Crystal & Theory & Remark & Schottky barrier height for electrons [eV] \\
\hline
monolayer PbI2 on TaSe2 & ML-r2SCAN+rVV10 with HSE06 band edges & this method failed a lab check & 1.36 \\
1L-HfSe2/Ir(110) & ML-r2SCAN+rVV10 with HSE06 band edges & this method failed a lab check & 0.42 \\
1L-MoSSe (S side down)/HfTe2 & ML-r2SCAN+rVV10 with HSE06 band edges & this method failed a lab check & 0.50 \\
1L-WSi2N4/TiTe2 & ML-r2SCAN+rVV10 with HSE06 band edges & this method failed a lab check & 2.00 \\
1L-Bi2Te3/Pt3Sn(111) & ML-r2SCAN+rVV10 with HSE06 band edges & this method failed a lab check & -0.49 \\
1L-InSe/Pt(100) & ML-r2SCAN+rVV10 with HSE06 band edges & this method failed a lab check & 0.64 \\
monolayer GeSe on Rh(110) & ML-r2SCAN+rVV10 with HSE06 band edges & this method failed a lab check & 0.88 \\
1L-ZrSe2/Mg(10-10) & ML-r2SCAN+rVV10 with HSE06 band edges & this method failed a lab check & 0.21 \\
1L-SnSe2/TiC(100) & ML-r2SCAN+rVV10 with HSE06 band edges & this method failed a lab check & 0.08 \\
1L-WSSe (Se side down)/Ti3C2Cl2 & ML-r2SCAN+rVV10 with HSE06 band edges & this method failed a lab check & 1.35 \\
1L-SnS/Ru(10-11) & ML-r2SCAN+rVV10 with HSE06 band edges & this method failed a lab check & 0.66 \\
monolayer ZrSe3 on Pd(111) & ML-r2SCAN+rVV10 with HSE06 band edges & this method failed a lab check & 0.36 \\
1L-SnS2/Re(0001) & ML-r2SCAN+rVV10 with HSE06 band edges & this method failed a lab check & 0.83 \\
1L-antimonene/Ti(11-20) & ML-r2SCAN+rVV10 with HSE06 band edges & this method failed a lab check & 1.27 \\
1L-SnO/TaSe2 & ML-r2SCAN+rVV10 with HSE06 band edges & this method failed a lab check & 3.06 \\
1L-BiOI/As(0001) & ML-r2SCAN+rVV10 with HSE06 band edges & this method failed a lab check & -0.18 \\
1L-ZrS2/V(110) & ML-r2SCAN+rVV10 with HSE06 band edges & this method failed a lab check & 0.66 \\
1L-PdSe2/Td-WTe2 & ML-r2SCAN+rVV10 with HSE06 band edges & this method failed a lab check & 1.09 \\
1L-PdS2/Pt(111) & ML-r2SCAN+rVV10 with HSE06 band edges & this method failed a lab check & 0.79 \\
1L-ZrS2/TiSe2 & ML-r2SCAN+rVV10 with HSE06 band edges & this method failed a lab check & 0.48 \\
1L-PtS2/Au(100) & ML-r2SCAN+rVV10 with HSE06 band edges & this method failed a lab check & 0.91 \\
1L-InSe/Fe(110) & ML-r2SCAN+rVV10 with HSE06 band edges & this method failed a lab check & 0.65 \\
1L-ZrS3/AuAl2(111) & ML-r2SCAN+rVV10 with HSE06 band edges & this method failed a lab check & 0.18 \\
1L-BiOI/ZrSiTe & ML-r2SCAN+rVV10 with HSE06 band edges & this method failed a lab check & 0.10 \\
1L-GaSe/Mo(111) & ML-r2SCAN+rVV10 with HSE06 band edges & this method failed a lab check & 1.16 \\
1L-MoSSe (S side down)/Nb(110) & ML-r2SCAN+rVV10 with HSE06 band edges & this method failed a lab check & 0.66 \\
monolayer Sb2Te3 on Re(10-10) & ML-r2SCAN+rVV10 with HSE06 band edges & this method failed a lab check & -0.10 \\
monolayer InSe on Ti(10-11) & ML-r2SCAN+rVV10 with HSE06 band edges & this method failed a lab check & 0.91 \\
1L-PtS2/ZrSiS & ML-r2SCAN+rVV10 with HSE06 band edges & this method failed a lab check & 0.72 \\
monolayer MoSSe (Se side down) on Pb(100) & ML-r2SCAN+rVV10 with HSE06 band edges & this method failed a lab check & 0.64 \\
1L-MoSSe (Se side down)/HfSiS & ML-r2SCAN+rVV10 with HSE06 band edges & this method failed a lab check & 1.17 \\